According to ML-r2SCAN meta-GGA, Al2O3 covered by crystalline MoTa, with 7 interfacial O atoms per nm² (remark: a learned potential made the glass; this method failed a lab check) has a WF_eff of 4.62 eV.

According to ML-r2SCAN meta-GGA, ZrO2 covered by Mo3Mn (remark: a learned potential made the glass; this method failed a lab check) has a WF_eff of 4.02 eV.

At the ML-r2SCAN meta-GGA level, ZrO2 covered by TaW (remark: a learned potential made the glass; this method failed a lab check) shows a WF_eff of 3.97 eV.

According to ML-r2SCAN meta-GGA, Mo3Ta on amorphous Al2O3 (remark: a learned potential made the glass; this method failed a lab check) has a WF_eff of 3.95 eV.